A fitted model's guesses for possibly hypothetical materials.

ML-r2SCAN+rVV10 run on Si18H12ClN2O2Rh (P-1, triclinic) finished: effective mass of holes = 2.29 mₑ
ML-r2SCAN+rVV10 with HSE06 band edges run on Ga(010) on YF3(010) (β-YF3 structure) finished: n-type Schottky barrier = 4.06 eV
ML-DFT-r2SCAN run on Ti4Ag2KSi8O24 (P-1, triclinic) finished: formation energy per atom = -2.86 eV per atom
ML-DFT-HSE06 run on Ba2GaGeN (P21/m), Pr on Ba's site (remark: further charges may be stable; 4f levels left out) finished: (+1/0) donor level above the valence band = 0.34 eV
an ML model of a dielectric-dependent hybrid with spin–orbit coupling run on KSbO3/PbSnO3 heterostructure, strained to GdScO3 (001) (remark: this method failed a lab check) finished: electron barrier from KSbO3 into PbSnO3 = 2.56 eV
ML-DFT-r2SCAN run on PdZn2Ta (P4/mmm, tetragonal) finished: plasma frequency = 5.61 eV
ML-r2SCAN+rVV10 with HSE06 band edges run on BiSe2 (100) covered by NiSb (0001) (remark: this method failed a lab check) finished: n-type Schottky barrier = 0.50 eV
ML-r2SCAN+rVV10 run on P-3m1 Li2CeP2(0001) on R-3 ZnPtF6(01-12) (remark: this method failed a lab check) finished: work of separation (WoS) = 0.98 J/m2